These calculated values have been blurred a little, so none is exact

We ran approximate DFT-r2SCAN on Ge migration by the vacancy mechanism in Ta in Im-3m (bcc, on Ta's site, paired with a vacancy of Ta) and found that its energy barrier for three-dimensional migration is 0.69 eV.